Estimates, from a fitted model

For each compound: ML-estimated forbidden gap [eV]; ML-estimated high-frequency dielectric constant; ML-estimated hardness [HV]; ML-estimated thermal conductivity [W/(m K)]
AlAsSe4 1.82 6.5 161 1.68
Ag0.1Cu0.9HgOBr 2.06 5.01 125 0.87
Ba2FeInSe5 1.13 6.9 199 0.87
Ge0.98Sn0.02Te2 0.35 12.3 158 1.46
NdS2Tl 2.06 7.0 167 1.23
Ba3Er2O13Si3Sr 6.30 3.26 707 1.79
La2ZrCoO6 2.29 4.51 847 2.43
Ba2Mo3O18V4 1.30 4.72 579 1.71
Cl10Cu4ORb4 2.11 3.06 104 0.68
CsErZn0.99Hg0.01Se3 2.53 5.2 187 0.92
Dy2S2.85O0.15 [Pnma, no. 62] 2.72 6.7 409 1.60
Mg0.2Cd0.8Ga2Se4 2.46 6.3 269 1.81
La3NiGa0.08Al0.92S7 1.92 5.8 423 1.30
Ni3S2O 0.88 9.8 260 7.7
Co0.96Ru0.04H2O2 2.98 3.27 331 4.89
K3S3Sc 2.93 3.64 107 1.86
Mn2S11Sb6 1.25 10.8 106 1.31
HgBrCl0.9F0.1 3.32 3.99 36.9 0.348
NbH6C2TeBr5 1.65 4.21 133 1.15
FeRh2Se3.03Te0.97 0.31 18.8 337 1.57
LaMgOP [P4/nmm, no. 129] 2.10 6.6 650 3.87
BaTmCuS3 2.38 5.7 300 1.36
HoAsS0.2O3.8 4.98 3.38 546 3.52
Br10Cd2Cs2Se 2.89 3.60 63 0.385